ML estimates (not calculations):

ML-r²SCAN, without spin-orbit coupling, over all directions gives tetragonal MgHfN2 (I41/amd, no. 141) a CBM effective mass of 0.28 m0.

ML-DFT (r2SCAN) gives GeMg3S5 (P1) a CBM effective mass of 0.68 m0.